Approximate values: calculated results with some random noise added.

For the H_{i}–N_{i} complex in monoclinic hafnium(IV) oxide (P2_1/c) (remark: the host may rearrange around H_i–N_i(-4); H_i–N_i(-4) may not be converged; H_i–N_i can rearrange into a lower defect; N_i(-3) can rearrange into a lower defect; the host may rearrange around N_i(-3); N_i can rearrange into a lower defect), the approximate hybrid DFT (HSE06) binding energy Eb (positive means attraction) for n-type limit, EF = Ec is about -0.3 eV.
The value we adopt for the approximate hybrid DFT (HSE06) binding energy Eb (positive means attraction) for (Cd_{Ga}-O_{P})′′ formed from Cd_{Ga}′ + O_{P}′ of the Cd_{Ga}–O_{P} complex in 3C-gallium monophosphide is about 0.21 eV.
The approximate hybrid DFT (HSE06) number for the ε(−2/0) − Ev of the F_{O}–F_{O} complex in sinoite (disilicon dinitride oxide) is about 4.32 eV.
Turning to the InAlP (In fraction 0.3125)/In0.3125Al0.0625Ga0.625P heterojunction, coherently strained to (001)-oriented In0.3125Al0.6875P, the approximate HSE06 + SOC valence-band edge of the first layer above that of the second layer amounts to -0.22 eV.
The approximate r2SCAN (VASP, relaxed) value of the ΦBn shift for the antimony impurity in a cavity of the amorphous Ti0.50Ge0.50 overlayer at its contact with the germanium substrate (site 1, neighbouring 3 Ti and 5 Ge, sample 1) is about -0.01 eV.
The binding energy Eb (positive means attraction) for (N_{S}-V_{S})• formed from N_{S}× + V_{S}× + h⁺ that approximate hybrid DFT (HSE06) assigns to the N_{S}–V_{S} complex in tungstenite (tungsten(IV) sulfide) (P6_3/mmc) is about 0.90 eV.
Turning to the Au_{Si}–Si_{i} complex in diamond cubic elemental silicon (Fd-3m) (remark: Au_Si–Si_i(+1) has rearranged away from the named sites; Au_Si–Si_i(0) has rearranged away from the named sites), the approximate hybrid DFT (HSE06) metastable ε(0/+1) − Ev amounts to about 0.4 eV.
The table lists the approximate hybrid DFT (HSE06) ε(+1/+3) − Ev for the F_{O}–V_{O} complex in alpha-tin(II) oxide (P4/nmm) as 0.31 eV.
Question: For MoTeS on PtSSe (remark: this method failed a lab check: barrier for holes), what is the valence-band edge of the bottom layer above that of the top layer in approximate r2SCAN+rVV10 with HSE06 band edges? Answer: about 0.46 eV.
The segregation energy per defect that approximate DFT (r2SCAN) assigns to a Σ19(116) grain boundary in Cu with O in hole 2 and C in hole 3 and S for its roomy atom is about -0.40 eV.
We consider sample 14 of the contact of amorphous Ti0.50Si0.50 on silicon with Si replaced by Se at plane 2, site 1 (4 Si neighbours), for which the approximate r2SCAN (VASP, unrelaxed, k points: 4) ΦBn shift is -0.54 eV.
Based on approximate r2SCAN (VASP, on a learned potential's structure, cutoff ev: 450, mesh ang: 32, semicore: True), the segregation energy per defect for the Ru (10-12) grain boundary (structure 2) with interstitial C at site 3 and substitutional C at the loose site is estimated at 0.01 eV.
Within the approximate r2SCAN+rVV10 with HSE06 band edges approximation, the valence-band edge of the bottom layer above that of the top layer for Mo0.25W0.75Te2/MoTe2 bilayer (remark: this method failed a lab check: barrier for holes) takes the value 0.2 eV.
Within approximate r2SCAN+rVV10 with HSE06 band edges, the conduction-band edge of the top layer above that of the bottom layer for WTe2/Mo0.25W0.75Te2 bilayer comes to 0.3 eV.
According to approximate hybrid DFT (HSE06), the ε(0/+1) − Ev for the Cd_{Ga}–Li_{i} complex in wurtzite gallium mononitride (P6_3mc) equals about 0.50 eV.
The approximate DFT (r2SCAN) result for the impurity segregation energy (interface minus bulk GaAs) of an interstitial Cu atom at the GaAs-on-Ge(001) interface (1.55×10¹⁴/cm²) (remark: another sort of site lies lower) is -0.3 eV.
